Machine-learning estimates for materials that may not exist

Formula, Symmetry, Method, Estimated change in the smallest direct energy gap per unit volumetric strain [eV]
Cu2RbICl2, P21/m, ML-r²SCAN+rVV10, -1.53
Sr4Mn6GaPO20, R-3m, ML-r2SCAN, -0.72
Sr2ZrMoO6, P21/c, ML-r2SCAN, 0.74
V2AuNaS4, P-3m1, ML-r2SCAN, 0.54
Ba4Se2SO, P63/mmc, ML-r²SCAN+rVV10, 1.63
Mn2Cs3Br7, I4/mmm, ML-r²SCAN+U+rVV10, -1.33
GaO2Cl2, P-1, ML-r²SCAN+U+rVV10, 0.17
K3Bi2Cl9, P-3m1, ML-r²SCAN+rVV10, 1.41
NaBa3Y(PO4)3F, P21/c, ML-r2SCAN, -5.66
HgAgYSe3, Cmcm, ML-r2SCAN, -1.13
Ca2As6PbO12, P21/c, ML-r²SCAN+rVV10, 1.48
AgCaNaOF8, P-62c, ML-r2SCAN, -0.10
ordered CaHf0.5Zr0.5O3, P21/c, ML-r2SCAN, -1.71
lithium thiogallate, Pna21, ML-r2SCAN, -3.78
ZrCuTeO6, C2/c, ML-r2SCAN, 1.70
LiNO2·H2O, P21/c, ML-r²SCAN+rVV10, 0.60